# Predictions of a model fitted to DFT for known or invented materials (not first-principles results)

formula	symmetry	system	method	remark	electron affinity χ [eV]
SrBiSe₃(0001) slab	R3̄	from the bulk band edges	ML-HSE06 hybrid DFT	-	4.95
ZnGaON	Pca21	(010) surface, from the bulk band edges	ML-HSE06 hybrid DFT	-	3.86
Ti₂ScWO₆(1 0 1̄) slab	P2₁/c	from the bulk band edges	ML-r²SCAN+U	-	2.98
MgSc2S4	Cm	(20-1) surface, from the bulk band edges	ML-r2SCAN meta-GGA	-	4.39
VWO₅(0 0 1) slab	P4/n	from the bulk band edges	ML-r²SCAN+rVV10	-	5.76
CdZn₃O₄(1 1 1̄) slab	Cm	from the bulk band edges	ML-r2SCAN meta-GGA	-	5.09
SnHf₂O₆(0 0 1) slab	C2/c	from the bulk band edges	ML-r2SCAN meta-GGA	-	3.43
HgCrO4	P21/c	(001) surface, from the bulk band edges	ML-r2SCAN meta-GGA	-	5.76
BaMgF₄(0 0 1) slab	P4/nmm	from the bulk band edges	ML-HSE06 hybrid DFT	-	-0.68
BiV3O6	P21/c	(001) surface, from the bulk band edges	ML-r²SCAN+U	-	3.33
MgZrNi₂Bi₂(0 0 1) slab	I4̄2d	from the bulk band edges	ML-r2SCAN meta-GGA	-	3.55
Cd₂P₂O₇(1 1 1) slab	C2/m	from the bulk band edges	ML-HSE06 hybrid DFT	-	3.14
YVO₄(1 0 1) slab	I4₁/amd	from the bulk band edges	ML-HSE06 hybrid DFT	-	2.17
SnS₂(2 1 0) slab	P4₂/mnm	from the bulk band edges	ML-HSE06 hybrid DFT	-	5.56
Ruddlesden–Popper Ba₃Zr₂O₇(1 0 2) slab	-	from the bulk band edges	ML-HSE06 hybrid DFT	-	0.36
ZnDy₂NiO₅(0 1 1) slab	Immm	from the bulk band edges	ML-r²SCAN+U	4f levels left out	1.71
CaAg₂O₂(0 0 1) slab	I4₁/amd	from the bulk band edges	ML-r2SCAN meta-GGA	-	2.77
SrCaGe(1 0 0) slab	Pnma	from the bulk band edges	ML-r2SCAN meta-GGA	-	1.50
SrMo₂O₇(0 1 1) slab	P1̄	from the bulk band edges	ML-HSE06 hybrid DFT	-	4.11
SnGe₉Si₆(1 0 0) slab	F4̄3m	from the bulk band edges	ML-r2SCAN meta-GGA	-	4.17
BaNb₂S₆(1 0 0) slab	P4₂/mnm	from the bulk band edges	ML-HSE06 hybrid DFT	-	5.11
Mg₆Te₂SeS₃(0 0 1) slab	F222	from the bulk band edges	ML-HSE06 hybrid DFT	-	3.58
Zn₃HgTe₄(1 0 0) slab	P4̄3m	from the bulk band edges	ML-r²SCAN+rVV10	-	4.04
Cs₄Lu₃CuBr₂O₆(0 1 0) slab	P1	from the bulk band edges	ML-r²SCAN+rVV10	-	0.22
PbSeTe₃(011̄2) slab	R3̄	from the bulk band edges	ML-HSE06 hybrid DFT	-	4.23
TeSe₅(1 0 0) slab	C2	from the bulk band edges	ML-HSE06 hybrid DFT	-	4.05
SnPoO₄(1 0 0) slab	I4₁md	from the bulk band edges	ML-HSE06 hybrid DFT	-	4.68
NaAl₅Hf₂O₁₂(0 1 0) slab	Pbam	from the bulk band edges	ML-HSE06 hybrid DFT	-	0.74
ZrTaO4	C2/m	(31-1) surface, from the bulk band edges	ML-HSE06 hybrid DFT	-	3.02
TiVO4	P2/c	(111) surface, from the bulk band edges	ML-r²SCAN+U	-	5.28
Ga₂SbP(1 1 0) slab	I4̄2d	from the bulk band edges	ML-HSE06 hybrid DFT	-	3.52
Sr3Cu6Se4O2	Pnma	(101) surface, from the bulk band edges	ML-HSE06 hybrid DFT	-	2.55